ML-r2SCAN gives a (0 0 1)-oriented surface of Ru8Co8In7Cr24AlC8 (space group No. 131) a surface formation energy of 1.7 J m-2.